Neural-network predictions for known or invented materials:

- AlAs₁₋ₓSbₓ (x = 0.8125)/In₀.₁₂₅Al₀.₆₈₇₅Ga₀.₁₈₇₅As₀.₆₂₅Sb₀.₃₇₅ heterojunction on a (001) InP substrate: ML-HSE06 + spin-orbit coupling (remark: this method failed a lab check) ΔEv (AlAs₀.₁₈₇₅Sb₀.₈₁₂₅ relative to In₀.₁₂₅Al₀.₆₈₇₅Ga₀.₁₈₇₅As₀.₆₂₅Sb₀.₃₇₅) 0.26 eV